Machine-learning estimates, not calculations

## SiC [P63mc], Hf migration by the vacancy mechanism, 4H, on C's site, paired with a vacancy of C, charge 0
surrogate r2SCAN results
migration barrier: 5.03 eV

## monoclinic HfO2, substitutional Re on the Hf sublattice next to a H_i interstitial
ML-HSE06 results
binding energy (positive if they attract) (Re_Hf(+3) + H_i(+1) → Re_Hf–H_i(+4)): -0.56 eV